Surrogate-model predictions

Si, complex of interstitial Fe and the Si self-interstitial | estimated HSE06 (remark: shallow levels aren't counted) | trap depth Ec − Et (2+/+) 0.99 eV